Surrogate-model predictions (not first-principles results).

ML-r2SCAN with HSE06 band edges run on CaSB14 (space group Imma), S vacancy (remark: further charges may be stable) finished: acceptor ionization energy (-/0) = 1.85 eV
ML-DFT (r2SCAN) run on a-HfO2–Be3Zr interface (remark: a learned potential made the glass) finished: ideal work of separation with unrelaxed surfaces = 3.42 J/m²
ML-r2SCAN+rVV10 with HSE06 band edges run on single-layer WS2/ZrN (100) interface (remark: this method failed a lab check) finished: Schottky barrier Φn = 0.20 eV
an ML model of a dielectric-dependent hybrid+SOC run on β-AlxIn1−xGaO3 (x = 0.75)/β-Al0.5In0.25Ga1.25O3 heterojunction on a (001) β-Ga2O3 substrate (remark: this method failed a lab check) finished: barrier height for electrons going from β-Al0.75In0.25GaO3 to β-Al0.5In0.25Ga1.25O3 = -0.24 eV
ML-DFT (r2SCAN) run on Cr2Sn8Pd15Pt15 (space group P4/mmm) finished: bulk elastic modulus = 196 GPa
an ML model of a dielectric-dependent hybrid+SOC run on BaZrO3/BaxPb1−xTiO3 (x = 0.5) heterojunction on a (001) Ca0.5Pb0.5HfO3 substrate (remark: this method failed a lab check) finished: barrier height for holes going from BaZrO3 to Ba0.5Pb0.5TiO3 = -1.20 eV
ML-DFT (r2SCAN) run on Nb16Sn5C12 (space group P-6m2), (0001)-oriented surface finished: surface energy σ = 0.27 J/m²
ML-DFT (r2SCAN) run on NbN on Ge(110) finished: interface energy E_int = 0.89 J/m²
ML-r2SCAN+rVV10 run on ZnIn2SiN4 (space group I-42m), (102) surface finished: IP = 5.27 eV
an ML model of the study of a defect (r2SCAN, against HSE06's band edges) run on Cu2ZnSiTe2Se2 (space group C2), Bi on Si's site (remark: further charges may be stable) finished: formation energy of the defect with the Fermi level at mid-gap, under growth conditions that favour it = 1.42 eV
ML-DFT (r2SCAN) run on La2Al2Ge3 (space group R-3m) finished: enthalpy of formation = -0.68 eV/atom
ML-DFT (r2SCAN) run on Ca2PdNi (space group Cmcm) finished: plasma frequency ωp = 2.65 eV
ML-r2SCAN+rVV10 run on ScSn4BiSe2 (space group I4/mmm) finished: G = 26.8 GPa
ML-DFT (r2SCAN) run on SiScAlOxNy glass (Si:Sc:Al = 48:42:10, O:N = 60:40) (remark: a learned potential made the glass) finished: formation energy per atom (ΔEf) = -2.46 eV/atom
ML-DFT (r2SCAN) run on La0.45Si0.33Al0.22O1.665 glass (remark: a learned potential made the glass) finished: formation energy per atom (ΔEf) = -3.38 eV/atom
ML-DFT (PBEsol) run on Ce10Ga2SeS7 (space group Pm), (10-3) surface finished: surface energy σ = 0.83 J/m²
ML-r2SCAN+rVV10 run on SiSe2 (silicon diselenide) (space group I4/mcm), Si and Se on each other's sites, charge: 0 finished: formation energy of a close antisite pair = 4.11 eV
ML-DFT (r2SCAN) run on Sr2ScPd (space group Cmcm) finished: enthalpy of formation = -0.31 eV/atom
ML-r2SCAN with HSE06 band edges run on GaSb (100)/TaNi2Ga interface (remark: this method failed a lab check) finished: Schottky barrier Φn = 0.36 eV
ML-hybrid DFT (HSE06) run on PdMnF6 (space group R-3) finished: predicted bandgap = 2.05 eV
ML-hybrid DFT (HSE06) run on Ba15LaMg3Ir3Rh2 (space group P6/mmm) finished: predicted bandgap = 0.00 eV
ML-r2SCAN+rVV10 run on MgF2 (110) covered by NaHF2 (01-12) (remark: this method failed a lab check) finished: W_sep = 0.69 J/m²
ML-DD-RSH-CAM run on Cs3Ag3P2 (space group R-3m), Hf replacing Ag (remark: further charges may be stable) finished: ε(0/+) − Ev = 1.49 eV
ML-DFT (r2SCAN) run on NaCu2NbS4 (space group Ama2), neutral Cu vacancy, Cu-rich finished: ΔEf = 1.37 eV